Crystal & Space group & Theory & Effective hole mass along the crystallographic c axis [m_e] \\
\hline
AlSiSe & R-3m, #166 & ML-r²SCAN+rVV10 & 0.33 \\
Na2Ni3(HPO4)(PO4)2 & Ima2, #46 & ML-r²SCAN+U & 6.3 \\
ThAgAsO & P4/nmm, #129 & ML-r²SCAN & 0.99 \\
MgAl2H6 & Ibam & ML-r²SCAN+rVV10 & 1.02 \\